Neural-network predictions

At the ML-r2SCAN+U and PBEsol+U level, Mn3VO6 (R-3) shows a high-frequency dielectric constant ε<sub>∞</sub> of 10.9.
At the ML-r2SCAN+rVV10 with HSE06 band edges level, the Si<sub>3</sub>Ge (110) [P-4m2] [diamond structure (100)]/SiO<sub>2</sub> (001) [I-42d] heterointerface shows a valence band discontinuity ΔE<sub>v</sub> (positive if higher in the film) of 4.38 eV.
At the ML-r²SCAN level, the (51-1) facet of TePd<sub>8</sub>Au<sub>2</sub> (C2/m, No. 12) shows a work function Φ of 5.06 eV.
At the ML-r²SCAN level, a film of VIr<sub>3</sub> on GaSb (100) shows an interface energy of 1.01 J/m².